Estimates for ideal, clean interfaces

[ML-estimated r²SCAN+rVV10] Im-3m Cs(100) on P4/nmm TaMoN(001): work of separation = 0.61 J/m²
[ML-estimated r²SCAN+rVV10] orthorhombic ZrPtGe (001)/tetragonal Ti5Si4 (001): work of separation = 3.83 J/m²
[ML-estimated r²SCAN+rVV10] I41md NbAs(103) on I222 Ag2BaSnS4(100) (remark: this method failed a lab check: work of separation): work of separation = 0.84 J/m²
[ML-estimated r²SCAN+rVV10] orthorhombic BaZnF4 (010)/anti-Ruddlesden-Popper Ca4P2O (110): work of separation = 0.66 J/m²
[ML-estimated r²SCAN+rVV10] antifluorite Ir2P (110)/cubic Mo3Ga (110): work of separation = 5.17 J/m²
[ML-estimated r²SCAN+rVV10] LiTaO3 (11−20)/Fe (110) interface (remark: this method failed a lab check: a work of adhesion's change between two substrates): work of separation = 1.76 J/m²
[ML-estimated r²SCAN+rVV10] YB2 (10−11)/Ce (111) interface (remark: this method has passed no lab check, and failed one on pairs that react): work of separation = 2.44 J/m²
[ML-estimated r²SCAN+rVV10] fcc Pd (100)/cuprite Cu2O (111) (remark: this method failed a lab check: work of separation): work of separation = 2.19 J/m²